Machine-learning estimates, not calculations

When the Fm3̄m HfN(100)/C2/c GdNbO₄(110) interface is calculated with ML-predicted r2SCAN+rVV10 (remark: this method failed a lab check: work of separation), the ideal work of separation (W_sep) is 1.62 J m⁻². We ran ML-predicted r2SCAN+rVV10 on Mg(0001) on SiO2(101) (α-cristobalite structure) (remark: this method failed a lab check: a work of adhesion's change between two substrates) and found that its separation work is 0.17 J m⁻². We ran ML-predicted r2SCAN+rVV10 on Fm-3m Co(111) on P42/mnm IrO2(110) and found that its ideal work of separation (W_sep) is 2.75 J m⁻². When a CoAl(110)/ReB₂(112̄0) (rhenium diboride structure) stack is calculated with ML-predicted r2SCAN+rVV10 (remark: this method has passed no lab check, and failed one on pairs that react), the separation work is 4.49 J m⁻². We ran ML-predicted r2SCAN+rVV10 on the Pm3̄n W(110)/Pm3̄m CuAu₃(111) interface and found that its ideal work of separation (W_sep) is 3.94 J m⁻². When P-3m1 Ni2In3(0001) on Im-3m Nb(110) is calculated with ML-predicted r2SCAN+rVV10, the ideal work of separation (W_sep) is 2.91 J m⁻². We ran ML-predicted r2SCAN+rVV10 on the Pm3̄m LuMg(100)/Pnma NiSi(001) interface and found that its ideal work of separation (W_sep) is 3.74 J m⁻². We ran ML-predicted r2SCAN+rVV10 on the P3̄m1 Ti₂O(0001)/P6₃/mmc NiSb(101̄0) interface and found that its ideal work of separation (W_sep) is 2.96 J m⁻².